- Eu4Mg4As4IBr3 (P1, triclinic), at 300 K: ML-r²SCAN isotopically pure lattice thermal conductivity 1.11 W/(m K)